# Machine-learning estimates for materials that may not exist (not simulated directly)

ML-DFT-r2SCAN run on La3BiO6 [Ibca], (101) surface finished: E_vac − E_VBM = 4.32 eV
ML-DFT-r2SCAN run on Cu4MgO5(20-1) surface [#15] finished: E_vac − E_VBM = 4.88 eV
ML-DFT-r2SCAN run on LiCSi [Pnma], (121) surface finished: E_vac − E_VBM = 3.65 eV
ML-r²SCAN+rVV10 run on K3AuI2 [Immm], (100) surface finished: E_vac − E_VBM = 5.31 eV
ML-r²SCAN+rVV10 run on Fr3PSe2S2(110) surface [#31] finished: E_vac − E_VBM = 3.96 eV
ML-DFT-r2SCAN run on NaZnSnAs(110) surface [#19] finished: E_vac − E_VBM = 3.77 eV
ML-r²SCAN+rVV10 run on CsRbSnTeS2(110) surface [#12] finished: E_vac − E_VBM = 4.47 eV
ML-DFT-r2SCAN run on Cs3OBr(21-30) surface [#194] finished: E_vac − E_VBM = 2.30 eV
ML-r²SCAN+rVV10 run on Rb2Ge2S5(11-1) surface [#15] finished: E_vac − E_VBM = 5.32 eV
ML-DFT-r2SCAN run on NaGdBr4(11-1) surface [#2] finished: E_vac − E_VBM = 7.41 eV
ML-DFT-r2SCAN run on Sr3Sc3AgSbAs3O15(11-1) surface [#1] finished: E_vac − E_VBM = 5.11 eV
ML-r²SCAN+rVV10 run on ZnInGaS4(100) surface [#82] finished: E_vac − E_VBM = 6.60 eV
ML-r²SCAN+rVV10 run on Tl2ThPo3(100) surface [#62] finished: E_vac − E_VBM = 4.42 eV
ML-DFT-r2SCAN run on PdSO4(112) surface [#63] finished: E_vac − E_VBM = 7.16 eV
ML-DFT-r2SCAN run on Na2Tb2MnP8O26(01-1) surface [#2] (remark: 4f levels left out) finished: E_vac − E_VBM = 6.23 eV
ML-r²SCAN+rVV10 run on Zn7SiNiGe7O24 [C2221], (110) surface finished: E_vac − E_VBM = 6.73 eV
ML-DFT-r2SCAN run on ZrPb4Sn3O16(010) surface [#7] finished: E_vac − E_VBM = 7.52 eV
ML-r²SCAN+U run on CuPdF4(010) surface [#30] finished: E_vac − E_VBM = 7.52 eV
ML-DFT-r2SCAN run on In2MgF4(210) surface [#55] finished: E_vac − E_VBM = 4.93 eV
ML-DFT-r2SCAN run on RbAgCeTe3 [P21/m], (10-1) surface finished: E_vac − E_VBM = 3.91 eV
ML-r²SCAN+rVV10 run on BiNb2O7(001) surface [#2] finished: E_vac − E_VBM = 6.90 eV
ML-DFT-r2SCAN run on Mg6ZnSe3S4(001) surface [#51] finished: E_vac − E_VBM = 5.86 eV
ML-DFT-r2SCAN run on RbNaBiF6(20-21) surface [#163] finished: E_vac − E_VBM = 6.47 eV
ML-r²SCAN+rVV10 run on Li2W4O8F3Br7(100) surface [#2] finished: E_vac − E_VBM = 7.08 eV
ML-r²SCAN+rVV10 run on MgSnO2 [Pca21], (110) surface finished: E_vac − E_VBM = 5.26 eV
ML-DFT-r2SCAN run on LaMnSiO5(001) surface [#15] finished: E_vac − E_VBM = 5.60 eV
ML-r²SCAN+rVV10 run on NaFeO3 [C2/m], (20-1) surface finished: E_vac − E_VBM = 5.25 eV
ML-DFT-r2SCAN run on RbHf2N3(110) surface [#139] finished: E_vac − E_VBM = 3.25 eV
ML-DFT-r2SCAN run on CuSi2N3(130) surface [#36] finished: E_vac − E_VBM = 4.78 eV
ML-DFT-r2SCAN run on Sr3LaAs3 [Pnma], (100) surface finished: E_vac − E_VBM = 3.17 eV
ML-DFT-r2SCAN run on Th2Zr6CN12(121) surface [#10] finished: E_vac − E_VBM = 4.51 eV
ML-DFT-r2SCAN run on Ba4Sc3BiS7O18(011) surface [#44] finished: E_vac − E_VBM = 4.96 eV